# Surrogate-model predictions for materials that may not exist

With ML-r²SCAN, we obtain for Sc7Pd3H8 [P4/mmm] a volume-specific absorption cross-section σ_abs/V of a small sphere in H₂O (700–1350 nm) of 9.9 μm²/μm³.

With ML-r²SCAN, we obtain for Sn6N5F [C2/m] a cohesive energy of the solid of 3.88 eV atom⁻¹.